Surrogate-model predictions for materials that may not exist (not calculations):

a-ZrO2 covered by FeGa; ML-r2SCAN (remark: a learned potential made the glass; this method failed a lab check); effective workfunction Φ_eff 4.01 eV
P63/mmc Ru(0001) on P212121 Ag2SiO3(001); ML-r2SCAN+rVV10 with HSE06 band edges (remark: this method failed a lab check); n-type Schottky barrier 0.48 eV
La2O2Te(102)/CaO(100) junction; ML-r2SCAN+rVV10 with HSE06 band edges; VBM of La2O2Te relative to CaO 2.11 eV
Ga3PdSi4Ta4 in P3; ML-PBEsol; compression modulus 178 GPa
Ta in Im-3m, dilute Zr solute; ML-r2SCAN; solution enthalpy referenced to the pure solute element 0.67 eV
CsH3O6P2 in P-1; ML-r2SCAN; compression modulus 19.4 GPa
LaLuO3(100) with a Cr(100) overlayer; ML-r2SCAN+rVV10 with HSE06 band edges (remark: this method failed a lab check); n-type Schottky barrier 2.21 eV
KBr(100)/Na2O(110) junction; ML-r2SCAN+rVV10 with HSE06 band edges; VBM of KBr relative to Na2O -2.02 eV
ordered In0.875Ga0.125As in F-43m; ML-r2SCAN+rVV10; average linear thermal expansion coefficient at 300 K 5.3 10⁻⁶/K
I41/a CaMoO4(112) on Fd-3m La2Zr2O7(110); ML-r2SCAN+rVV10 with HSE06 band edges; VBM of CaMoO4 relative to La2Zr2O7 -0.92 eV
C6H8PbO10S2 in P-1; ML-r2SCAN+rVV10; me* 5.3 m_e
orthorhombic HfO3Sr in Pnma, vacancy-mediated O self-diffusion, ion charge: -2, path: the easiest; ML-r2SCAN on a learned potential's paths; diffusion energy barrier 0.61 eV
Sb3O3(AlO3) in P21, (102) surface; ML-r2SCAN+rVV10; surface energy per unit area 0.51 J/m^2
YTiCd3B2Mo in Pnma; ML-r2SCAN; predicted E_gap 0.00 eV
CuSe7SiTb3 in P6_3; ML-r2SCAN and r2SCAN+rVV10; static dielectric constant ε0 15.5
BaMgTe2 in I4/mcm, interstitial Ba; ML-DD-RSH-CAM (remark: further charges may be stable); (0/+1) donor level above the valence band 2.32 eV
SSeSn in R3m, I atom occupying a S lattice site (I(S)), optimal growth conditions for forming the defect; ML-r2SCAN+rVV10 with HSE06 band edges (remark: further charges may be stable); formation energy ΔEf with the Fermi level at the center of the bandgap 0.78 eV
monolayer MoS2 on IrTe2; ML-r2SCAN+rVV10 with HSE06 band edges (remark: this method failed a lab check); n-type Schottky barrier 0.79 eV
Cs6Si9Sn3Te3As20 in P1, at 300 K; ML-r2SCAN; lattice thermal conductivity κ_pure of isotopically pure material 0.63 W m-1 K-1
AlSb/Al0.25Ga0.75As0.0625Sb0.9375 heterostructure, coherently strained to (001)-oriented InAs; ML-HSE06 + spin-orbit coupling (remark: this method failed a lab check); VBM of AlSb relative to Al0.25Ga0.75As0.0625Sb0.9375 -0.30 eV
Y2SiO5(001) covered by Nb(110); ML-r2SCAN+rVV10 with HSE06 band edges; n-type Schottky barrier 2.40 eV
Ag2BaS4Si in Pmn2_1, vacancy-mediated Ag self-diffusion, ion charge: 1, path: the easiest; ML-HSE06 on a learned potential's paths; diffusion energy barrier 0.40 eV
Mg3Ni3O8Pt in R-3m; ML-r2SCAN+U; predicted E_gap 2.82 eV
In0.3125Ga0.6875As0.25Sb0.75/In0.4375Al0.5625As0.5Sb0.5 heterostructure, coherently strained to (110)-oriented GaSb; ML-HSE06 + spin-orbit coupling (remark: this method failed a lab check); CBM of In0.4375Al0.5625As0.5Sb0.5 relative to In0.3125Ga0.6875As0.25Sb0.75 0.34 eV
Li2GaGeO3N in Ama2; an ML model of a calculation of effective masses (r2SCAN on HSE06's structure, without spin-orbit coupling); average effective mass of holes 3.4 m_e
amorphous Zr55Sc23Si18Hf4 oxynitride with 36% N; ML-r2SCAN+rVV10 (remark: a learned potential made the glass); mass density (ρ) 4.97 g cm⁻³
CrHf2O6 in P-1; ML-r2SCAN+U; me* 2.9 m_e
GaAs0.6875Sb0.3125/In0.75Al0.0625Ga0.1875As heterostructure, coherently strained to (001)-oriented In0.625Al0.375As; ML-HSE06 + spin-orbit coupling (remark: this method failed a lab check); CBM of In0.75Al0.0625Ga0.1875As relative to GaAs0.6875Sb0.3125 -0.32 eV
InPdY in Immm; ML-r2SCAN; enthalpy of formation -0.84 eV per atom
langasite-type Al3Ca3NbO14Si2, La atom occupying a Ca lattice site (La(Ca)); ML-r2SCAN with HSE06 band edges (remark: further charges may be stable); (0/+1) donor level above the valence band 4.40 eV
GdMn3NaO8 in P-1; ML-HSE06; predicted E_gap 3.16 eV
CeO2(110)/CdBr2(0001) [4H polytype] junction; ML-r2SCAN+rVV10 with HSE06 band edges; VBM of CeO2 relative to CdBr2 1.94 eV